compound; symmetry; case; method; remark; result
TcIr3; Pmma; (100) facet; ML-r²SCAN; -; surface energy 2.7 J/m2
Zr–Ti–O–N glass (24.4 at.% Zr, 11 at.% Ti, 52.3 at.% O and 12.3 at.% N); -; -; ML-r2SCAN+rVV10; a learned potential made the glass; density 5.2 g/cm³
GaGeAsSe glass (atomic ratio Ga:Ge:As:Se = 6:21:24:49); -; -; ML-r2SCAN+D3; a learned potential made the glass; formation energy -0.1 eV/atom
BaCaLa9Bi6Sb5; C2/m; (001) surface; an ML model of the study of adsorption in HSE06+D4 (starting from r2SCAN's structures); -; adsorption energy of H by HSE06+D4 0.0 eV
GeSiS glass (atomic ratio Ge:Si:S = 9:10:81); -; -; ML-HSE06; a learned potential made the glass; predicted gap without tail states 3.3 eV
K2Sr4MgGeBr6Cl2; C2/c; -; ML-HSE06; -; predicted band gap 1.7 eV
amorphous SiO2/HfO2 gate stack with 75% Pr–25% Ho oxide dipole layer; -; -; ML-r²SCAN; "a learned potential made the glass; this method failed a lab check; the HfO2 is largely crystalline"; threshold shift -0.55 V
glassy GaNbTaSb (atomic ratio Ga:Nb:Ta:Sb = 57:15:6:22); -; -; ML-r2SCAN+rVV10; a learned potential made the glass; density 7.2 g/cm³
VTc (110)/KBr (100); -; -; ML-r2SCAN+rVV10 with HSE06 band edges; this method failed a lab check; electron barrier 1.2 eV
CuGe3; Cmmm; (111) facet; ML-r²SCAN; -; adsorption energy of C by r2SCAN 3.8 eV
AgCuHgSiSe4; I-4; In_{Si} center; ML-r2SCAN with HSE06 band edges; further charges may be stable; transition level above valence band (0/-1) 0.0 eV
IrO2 (100)/K3As (0001); -; -; ML-r2SCAN+rVV10; this method failed a lab check; work of separation 1.6 J/m²
BaRu2Sc2Si; P4/mmm; -; ML-r²SCAN; -; shear modulus 40 GPa
V8Fe2NiRh; P1; -; ML-r²SCAN; -; plasma frequency 2.5 eV
Sr4MgO5; I4; -; ML-r²SCAN; -; electronic permittivity 3.5
ZrSe3 (001) deposited on La2O2Se (01-11); -; -; ML-r2SCAN+rVV10 with HSE06 band edges; -; valence offset (film less substrate) -0.4 eV
AlSb/In0.25Al0.75As0.5625Sb0.4375 heterostructure grown on InP(110); -; -; ML-HSE06 + spin-orbit coupling; this method failed a lab check; hole barrier from the first layer into the second 0.4 eV
In0.3125Ga0.6875As0.375Sb0.625/Al0.1875Ga0.8125As0.375Sb0.625 heterostructure grown on InAs0.8125Sb0.1875(001); -; -; ML-HSE06 + spin-orbit coupling; this method failed a lab check; hole barrier from the first layer into the second 0.0 eV
PdAg2Sn3; R-3c; -; ML-r²SCAN; -; plasma frequency 6.2 eV
rhombohedral MoS2 (0001) deposited on LaLuO3 (111); -; -; ML-r2SCAN+rVV10 with HSE06 band edges; -; valence offset (film less substrate) 0.3 eV
Te–Sr–O–N glass (29.5 at.% Te, 8.8 at.% Sr, 49.3 at.% O and 12.3 at.% N); -; -; ML-r²SCAN; a learned potential made the glass; formation energy -1.5 eV/atom
Y–La–Al–O–N glass (20 at.% Y, 19.5 at.% La, 3.9 at.% Al, 39.6 at.% O and 17 at.% N); -; -; an ML model of a learned potential; -; density 5.3 g/cm³
MgCd11; I41/amd; -; ML-r²SCAN; -; plasma frequency 5.7 eV
Nb2Te2AsIrS2; P-1; -; ML-HSE06; -; predicted band gap 0.0 eV